Estimates, from a fitted model

Columns: ML-estimated band gap [eV]; ML-estimated Debye temperature [kelvin]
SmTmO₃: 5.43, 403
BaSb₂MoS₇: 1.73, 207
K₃Sm₃MnSe₇: 2.01, 196
LaY₃InAgS₈: 2.25, 283
CeTmTe₃: 0.65, 184
SrLuAgSe₃: 2.16, 211
EuAl₂As₂: 0.76, 305
InO₆Sb₀.₉Bi₀.₁Sr₂: 3.67, 448
Co1.8Cu0.2Te3O8: 3.05, 272
La₁.₃Sr₀.₇NiO₄: 1.77, 382
Be4SO3: 6.23, 980
Sb₂Te₂.₀₈S₀.₉₂: 0.40, 184
Fe₁.₉₅Zn₀.₀₅O₃: 2.18, 574
LaBi₃S₆: 0.95, 218
Cu₀.₅Si₀.₉Ge₀.₁Pb₁.₇₅S₄: 1.72, 208
orthorhombic Be₀.₂Zn₀.₈Al₂O₄ [Pnma, orthorhombic]: 6.87, 792
Bi₂Te₆Zn: 0.26, 150
La₀.₉Ce₀.₁P₃O₉: 7.69, 410
Ga₁.₅Sb₀.₅Se₀.₁₅: 0.70, 223
Ga₀.₉₇Sr₀.₀₃Te: 1.59, 176
monoclinic Al₃Te₂Se [C2/m, monoclinic]: 1.96, 215
PrHoO₃: 5.28, 401
Li₂WS₄: 2.57, 197
Gd0.85Eu0.15Pt3S4: 0.90, 237
LiAgIn₁.₉₆Zn₀.₀₄GeS₆: 2.66, 244
Mn₃NiGeS₉: 1.38, 334
Cs₃Mg₄Ga₃Fe₂H₂₄: 3.02, 313
CeCd0.09Zn2.91P3: 0.49, 331
Sn₀.₉₈Ge₀.₀₂PtS₄: 1.39, 251
ZnV₂S₆: 0.73, 299
Ag2MnSi2Se6: 2.30, 186
In₂Cu₂GeTe₆: 0.79, 187